# Properties predicted by machine learning for known or invented materials (not first-principles results)

With ML-r2SCAN with HSE06 band edges, we obtain for F on S's site in AgCu2SbS4 [I-42m] (in the growth that favours it most) (remark: further charges may be stable) a formation energy with Fermi level at valence band top (charge -1) of 1.57 eV.
Calculations on the Zn$_{\mathrm{Ga}}$ defect in GaAs (gallium arsenide) [F$\bar{4}$3m] (defect formation energy minimized over growth conditions) with ML-r2SCAN+rVV10 with HSE06 band edges (remark: further charges may be stable) yield a formation energy with Fermi level at valence band top (charge -1) of 0.53 eV.
Calculations on the H$_{\mathrm{i}}$ defect in Pb$_{2}$RuO$_{2}$(SeO$_{3}$)$_{2}$Cl [P2$_{1}$] (defect formation energy minimized over growth conditions) with ML-r2SCAN with HSE06 band edges (remark: further charges may be stable) yield a formation energy with Fermi level at valence band top (charge -1) of 3.52 eV.
Calculations on the H$_{\mathrm{i}}$ defect in BaAgSeF [P4/nmm] (defect formation energy minimized over growth conditions) with ML-r2SCAN with HSE06 band edges (remark: further charges may be stable) yield a formation energy with Fermi level at valence band top (charge -1) of 3.90 eV.
Calculations on Ru on As's site in Ca3As4 [Fdd2] (in the growth that favours it most) with ML-r2SCAN+rVV10 with HSE06 band edges (remark: further charges may be stable) yield a formation energy with Fermi level at valence band top (charge -1) of 2.98 eV.
With ML-r2SCAN with HSE06 band edges, we obtain for the Co$_{\mathrm{As}}$ defect in BeSnAsP [I2$_{1}$2$_{1}$2$_{1}$] (defect formation energy minimized over growth conditions) (remark: further charges may be stable) a formation energy with Fermi level at valence band top (charge -1) of 2.71 eV.
With ML-r2SCAN+rVV10 with HSE06 band edges, we obtain for the Nb$_{\mathrm{W}}$ defect in ordered WSe$_{0.5}$S$_{1.5}$ [Pm] (defect formation energy minimized over growth conditions) (remark: further charges may be stable) a formation energy with Fermi level at valence band top (charge -1) of 0.30 eV.
Calculations on Li on Cd's site in CdZnSe2 [I-42d] (in the growth that favours it most) with ML-r2SCAN+rVV10 with HSE06 band edges (remark: further charges may be stable) yield a formation energy with Fermi level at valence band top (charge -1) of 1.11 eV.
Calculations on the Te$_{\mathrm{i}}$ defect in ordered Si$_{0.5}$Sn$_{0.5}$Te$_{2}$ [P2] (defect formation energy minimized over growth conditions) with ML-r2SCAN with HSE06 band edges (remark: further charges may be stable) yield a formation energy with Fermi level at valence band top (charge -1) of 2.26 eV.
With ML-r2SCAN with HSE06 band edges, we obtain for the H$_{\mathrm{i}}$ defect in Sr$_{4}$AlNbO$_{8}$ [P2$_{1}$/c] (defect formation energy minimized over growth conditions) (remark: further charges may be stable) a formation energy with Fermi level at valence band top (charge -1) of 5.41 eV.
With ML-r2SCAN with HSE06 band edges, we obtain for the v$_{\mathrm{F}}$ defect in BaAl$_{3}$NF$_{10}$ [Ibam] (defect formation energy minimized over growth conditions) (remark: further charges may be stable) a formation energy with Fermi level at valence band top (charge -1) of 7.27 eV.
With ML-r2SCAN with HSE06 band edges, we obtain for interstitial Sn in CsSnCl3 [Pm-3m] (in the growth that favours it most) (remark: further charges may be stable) a formation energy with Fermi level at valence band top (charge -1) of 3.76 eV.
With ML-r2SCAN+rVV10 with HSE06 band edges, we obtain for the N$_{\mathrm{S}}$ defect in KCuS [Pnma] (defect formation energy minimized over growth conditions) (remark: further charges may be stable) a formation energy with Fermi level at valence band top (charge -1) of 4.89 eV.
Calculations on Ti on Al's site in Ba3Al2F12 [Pnnm] (in the growth that favours it most) with ML-r2SCAN with HSE06 band edges (remark: further charges may be stable) yield a formation energy with Fermi level at valence band top (charge -1) of 7.45 eV.
With ML-r2SCAN with HSE06 band edges, we obtain for the N$_{\mathrm{S}}$ defect in tetragonal chalcocite (copper(I) sulfide) (defect formation energy minimized over growth conditions) (remark: further charges may be stable) a formation energy with Fermi level at valence band top (charge -1) of 3.76 eV.
With ML-r2SCAN+rVV10 with HSE06 band edges, we obtain for the F$_{\mathrm{S}}$ defect in BaAg$_{2}$SnSeS$_{3}$ [P1] (defect formation energy minimized over growth conditions) (remark: further charges may be stable) a formation energy with Fermi level at valence band top (charge -1) of 2.12 eV.